- TiPtRa2O6 (Amm2): ML-r2SCAN, averaged at 300 K, over all directions average hole effective mass 2.82 mₑ
- Cr2Ba3O7 (P-1): ML-r2SCAN+U hole eff. mass 7.7 mₑ
- LaSbO4 (Cmcm): ML-DFT-r2SCAN hole eff. mass 2.29 mₑ
- Zn15Te4Se8S3 (C2/m): ML-r2SCAN+rVV10 hole eff. mass 0.56 mₑ
- Bi2AcNa3Te6 (C2/m): ML-r2SCAN+rVV10 hole eff. mass 0.88 mₑ
- GaIn2F5 (P4/mmm): ML-DFT-r2SCAN hole eff. mass 1.57 mₑ
- Sr2SiAsS2 (P-3m1): ML-DFT-r2SCAN hole eff. mass 0.82 mₑ
- Ba2CuAgP2 (P-6m2): ML-r2SCAN+rVV10 hole eff. mass 0.246 mₑ